Estimates from a network trained on simulations.

ML-r²SCAN+rVV10 run on a-(Al2O3)0.346(SiO2)0.529(La2O3)0.125 (remark: a learned potential made the glass) finished: ΔE_f = -3.23 eV atom⁻¹
ML-r²SCAN+rVV10 run on a-Ti27Sb6Te56Se11 (at.%) (remark: a learned potential made the glass) finished: ΔE_f = -0.43 eV atom⁻¹
ML-r2SCAN run on rubidium scandium aluminum oxide (Rb2ScAlO4) (No. 10), (1 1 -1)-oriented surface finished: ionization potential (IP) = 3.30 eV
ML-r2SCAN run on Sr2GeS3 (Cc), (101) surface finished: γ_surf = 0.42 J/m2
ML-r²SCAN+U run on neodymium hafnium oxide (NdHfO3) (No. 62), (0 1 0)-oriented surface, from the bulk band edges (remark: 4f levels left out) finished: ionization potential (IP) = 2.69 eV
ML-r2SCAN run on a-(ZnO)0.63(Ta2O5)0.235(MgO)0.136 (remark: a learned potential made the glass) finished: static dielectric constant = 16.1
ML-r2SCAN run on B6P (R-3m), at 300 K finished: isotope-pure lattice thermal conductivity (LTC) = 229 W/m·K
ML-r²SCANh run on Zn2Si2SbP3 (No. 24) (remark: without LO-TO splitting) finished: highest optical phonon frequency at Γ = 479 cm⁻¹
ML-r2SCAN run on intermetallic Sr2Ca6Rh (No. 225) finished: B_0 = 17.2 GPa
ML-HSE06 run on magnesium manganese sulfide (MgMnS3) (No. 161) finished: estimated electronic band gap = 0.64 eV
ML-r²SCAN+rVV10 run on Ga(010) on VB(101) (CrB structure) (remark: this method failed a lab check) finished: work of separation = 2.88 J/m2
ML-r2SCAN run on crystalline TaScC2 deposited on amorphous hafnium oxide (remark: a learned potential made the glass; this method failed a lab check) finished: effective work function = 4.43 eV
ML-r2SCAN run on amorphous Se80Y11Sc9 oxide (remark: a learned potential made the glass) finished: formation energy E_f = -1.83 eV atom⁻¹
ML-r²SCAN+rVV10 run on Tb3SiBr5 (No. 2) finished: electron band mass = 0.89 m_e
ML-r2SCAN run on Ni64Ti29B7 metallic glass (at.%) (remark: a learned potential made the glass) finished: mass per unit volume = 7.38 g/cm3
ML-HSE06 on a learned potential's paths run on calcium sulfide (No. 225), diffusion of interstitial calcium, ion charge: 2, path: the easiest finished: migration energy barrier = 0.97 eV
ML-r²SCAN+rVV10 run on RbAgO(110) (I4/mmm) grown on Ca2ZnN2(110) (I4/mmm), coincidence cell 2 (remark: this method failed a lab check) finished: work of separation = 0.52 J/m2
ML-r2SCAN run on intermetallic Hf2Rh (No. 139) finished: estimated electronic band gap = 0.00 eV
ML-HSE06 + SOC run on In0.0625Al0.125Ga0.8125N/Al0.625In0.375N interface, coherently strained to (10−10)-oriented GaN (remark: this method failed a lab check) finished: CBO (second layer − the first layer) = -0.33 eV
ML-r2SCAN run on Zr3Pt deposited on amorphous hafnium oxide, interfacial oxygen 2 nm⁻² (remark: a learned potential made the glass) finished: unrelaxed work of separation = 3.79 J/m2
ML-r2SCAN run on niobium monoxide–Ga2AsP(110) interface finished: interfacial energy γ = -0.18 J/m2
ML-r2SCAN run on intermetallic Co13Ni3 (No. 38) finished: shear modulus = 95 GPa
ML-r2SCAN run on BaIrSeO6 (P-31c) finished: shear modulus = 39.6 GPa
ML-r2SCAN run on ordered ZrGe0.5Si1.5 (No. 51) finished: shear modulus = 95 GPa
ML-r²SCAN+rVV10 run on a-(La2O3)0.277(Al2O3)0.262(SrO)0.462 (remark: a learned potential made the glass) finished: ΔE_f = -3.40 eV atom⁻¹
ML-r²SCAN+rVV10 run on P-3m1 TiS2(0001) on I-42m Cu2CdGeTe4(001) (remark: this method failed a lab check) finished: work of separation = 0.44 J/m2
ML-r²SCAN with HSE06 band edges run on Li2Bi2SeS3 (No. 5), lithium vacancy (VLi) (remark: further charges may be stable) finished: transition level ε(0/-) measured from the VBM = 0.11 eV
ML-r²SCAN with hybrid band edges run on film of amorphous Ca0.5Ta0.5O1.5N0.17 on gallium nitride (remark: a learned potential made the glass; this method failed a lab check) finished: CBO (insulator − the semiconductor) = 1.63 eV
ML-r²SCAN with HSE06 band edges run on rhenium diboride–gallium antimonide (001) interface (remark: this method failed a lab check) finished: barrier height Φ_Bn = 0.36 eV
ML-r²SCAN+rVV10 run on P-4m2 Si3Ge(112) [diamond structure (110)] on Pnma SnS(100) (remark: this method failed a lab check) finished: work of separation = 0.83 J/m2
ML-r²SCAN+rVV10 with HSE06 band edges run on R-3m KLaS2(10-11) on P3121 BiPO4(10-10) finished: VBO (film − the substrate) = 1.91 eV
ML-r2SCAN run on amorphous Ni69P31 (remark: a learned potential made the glass; the modulus is about 15% above a fully relaxed glass's) finished: E = 124 GPa